# Output of a DFT surrogate for possibly hypothetical materials (not simulated directly)

When Tl<sub>4</sub>AlBr<sub>3</sub>Cl<sub>4</sub> (No. 4) is calculated with ML-r2SCAN+rVV10, the electron band mass is 0.84 mₑ.